Values estimated by a neural network for known or invented materials

We ran ML-r²SCAN+U on a C12H14N2NiO4(1 1 1) slab in C2/c and found that its ionisation energy is 5.23 eV. When a HgZnTe (Hg content 68.75%)/MgTe heterostructure on CdTe(001) is calculated with ML-HSE06 + spin-orbit coupling (remark: this method failed a lab check), the valence-band edge of Hg0.6875Zn0.3125Te above that of MgTe is 1.05 eV. When Hf4SiN2 in Cmcm is calculated with ML-PBEsol, the shear modulus is 104 GPa. We ran ML-HSE06 on Mn2BiSbO6 in Pnma and found that its estimated band-gap energy is 2.67 eV.